{"compound": "Mn2Al3AgAu2", "space_group": "P4/nmm", "method": "ML-r2SCAN", "μ_0M_s [T]": 0.010}